These calculated values have been blurred a little, so none is exact

Formula, Space group, Case, Method, Remark, Result
wurtzite AlN, P63mc, O on N's site next to Sc on Al's site, approximate HSE06, -, binding energy for all-neutral constituents 0.71 eV
hexagonal La2O3, P-3m1, Si_La-H_i pair, approximate HSE06, -, pair binding energy (Si_La(-1) + H_i(-1) → Si_La–H_i(-2)) 0.19 eV
ZB GaAs, -, one Cu atom in place of a host Ga atom in the first coordination shell of the Ga_As substitutional defect, approximate HSE06, Cu_Ga–Ga_As can rearrange into a lower defect, binding energy (positive if they attract) (between neutral defects) 1.66 eV
Si-I, -, Sb atom occupying a Si site beside S at a Si site, approximate HSE06, -, binding energy (positive if they attract) (S_Si(0) + Sb_Si(+1) + e⁻ → S_Si–Sb_Si(0)) 0.86 eV